# Properties predicted by machine learning for possibly hypothetical materials (not calculations)

vanadium aluminum carbide deposited on cadmium sulfide (000-1)
functional: ML-DFT-r2SCAN
interface energy: -0.4 J/m²